| Formula | Symmetry | System | Functional | Remark | Result |
|---|---|---|---|---|---|
| Cu$_{2}$LiSbTe$_{4}$(001) slab | I$\bar{4}$2m | - | ML-r2SCAN+rVV10 | - | surface energy 0.36 J/m2 |
| ordered V$_{3}$Sn$_{0.25}$Ge$_{0.75}$ | Pmmm | - | ML-DFT-r2SCAN | - | energy of formation -0.30 eV/atom |
| amorphous Ta33Si32Al24Sc11 oxide | - | - | ML-DFT-r2SCAN | a learned potential made the glass | predicted gap with tail states 3.89 eV |
| SnNiLa$_{2}$S$_{6}$ | P2$_{1}$/c | S–Sn exchange defect, charge: 0 | ML-DFT-r2SCAN | - | energy to exchange two nearby atoms 3.68 eV |
| Sc$_{7}$YSe$_{10}$(103) slab | I4/mmm | - | ML-r2SCAN+rVV10 | - | work function 3.52 eV |
| Cd(0001) on NiSi(011) | - | - | ML-r2SCAN+rVV10 | this method failed a lab check | work of separation 1.57 J/m² |
| P4/mmm MnPt(001) on F-43m ZnTe(110), fit 3 | - | - | ML-r2SCAN+rVV10 | this method failed a lab check | work of separation 1.55 J/m² |
| InMn$_{4}$Ti$_{2}$S$_{6}$O$_{3}$ | P$\bar{6}$m2 | - | ML-DFT-r2SCAN | - | plasma frequency 1.24 eV |
| Zn$_{3}$Nb$_{2}$(10$\bar{1}$0) slab | P$\bar{3}$m1 | - | ML-DFT-r2SCAN | - | surface energy 1.86 J/m2 |
| Zn(10$\bar{1}$0)/ML WSi$_{2}$N$_{4}$ | - | - | ML-r2SCAN+rVV10 | - | unrelaxed work of separation 0.35 J/m² |
| CaSbO$_{2}$N | P$\bar{1}$ | - | ML-DFT-r2SCAN | - | hole mass 2.99 m_e |
| cubic Cu(110) covered by tetragonal LaSF(001) | - | - | ML-r2SCAN+rVV10 | this method failed a lab check | work of separation 1.35 J/m² |